Learned estimates of DFT results

ML-r²SCAN+rVV10 with HSE06 band edges run on strontium tin sulfide (SrSnS₃) in Pnma, no. 62, Sr-on-Sn antisite, at the allowed chemical potentials that minimize its formation energy (remark: further charges may be stable) finished: formation energy with Fermi level in mid gap = 2.3 eV